1. tetragonal Y6Te3SeS2 [P4/mmm]: ML-HSE estimated band gap 0.00 eV